compound; space group; case; functional; remark; result
elemental manganese (Mn); I-43m; Y in dilute solid solution; ML-r2SCAN; -; heat of solution from its element 0.54 eV
NbRh/ZnS(001); -; -; ML-r2SCAN with HSE06 band edges; this method failed a lab check; electron barrier 1.10 eV
silicon-carbon-nitrogen-hydrogen glass (13 at.% Si, 49 at.% C, 4 at.% N and 34 at.% H, mass density 2.253 g cm⁻³); -; -; ML-r2SCAN+rVV10; a learned potential made the glass; Young's modulus 166 GPa
VNiRuIr; Pmmm; (012) surface; ML-r2SCAN; -; surface energy 2.89 J/m²
Ac1 Ba2 Cu2 K2 La1 O12; Cc; at 300 K; ML-r2SCAN+U; -; isotopically pure lattice thermal conductivity 1.42 W/(m K)
Cr1 Hf2 Pd1; P4/mmm; -; ML-r2SCAN; -; plasma frequency 4.41 eV
Al2 C1 N2 Th1; P3m1; (01-12)-oriented surface; ML-r2SCAN; -; adsorption energy of NH3 by r2SCAN -1.16 eV
PbTiO3/PbSnxTi1−xO3 (x = 0.75) heterojunction, strained to KNb0.75Sb0.25O3 (001); -; -; an ML model of a dielectric-dependent hybrid + SOC; this method failed a lab check; electron barrier from the first layer into the second 0.60 eV
Ba1 O5 Zr2; C2/m; (001)-oriented surface; ML-r2SCAN; -; ionization potential 4.36 eV
Sc3Ti on amorphous ZrO2; -; -; ML-r2SCAN; a learned potential made the glass; unrelaxed work of separation 5.01 J/m²
Ba2 Cu1 La2 O8 Si1; Pnma; -; ML-HSE06; -; predicted band gap 3.60 eV
F5 Ga1 Mg1; C2221; Te_F center; ML-r2SCAN with HSE06 band edges; further charges may be stable; transition level above valence band (+1/0) 4.15 eV